| compound | symmetry | system | method | remark | result |
|---|---|---|---|---|---|
| a-S-Sb-Si (23 at.% Sb and 14 at.% Si, balance S) | - | - | ML-r2SCAN+D3 | a learned potential made the glass | formation energy -0.4 eV/atom |
| LiTa3O8(110) (C2/c)/Cu2O(110) (Pn-3m) heterojunction | - | - | ML-r2SCAN+rVV10 with HSE06 band edges | - | valence offset (film less substrate) -3.6 eV |
| Hf3Te2(001) (I4/mmm) grown on Cs(110) (Im-3m) | - | - | ML-r2SCAN+rVV10 | this method failed a lab check | work of separation 0.6 J/m² |
| NiFeF4 | No. 142 | (Fe_Ni + Ni_Fe) defect complex, charge: 0 | ML-r2SCAN+U | - | energy to exchange two nearby atoms 0.4 eV |
| a-Si0.368C0.368N0.265:H (32 at.% H, 2.638 g/cc) | - | - | ML-r2SCAN+rVV10 | a learned potential made the glass | formation energy -0.3 eV/atom |
| Y6CuP5AuO17 | No. 2 | - | ML-r2SCAN | - | hole mass 7 m_e |
| Mg3IrN | No. 62 | - | ML-r2SCAN | - | predicted band gap 0.0 eV |
| amorphous Si68Y22Ta5Ga5 oxynitride with 11% N | - | - | ML-r2SCAN | a learned potential made the glass | formation energy -2.8 eV/atom |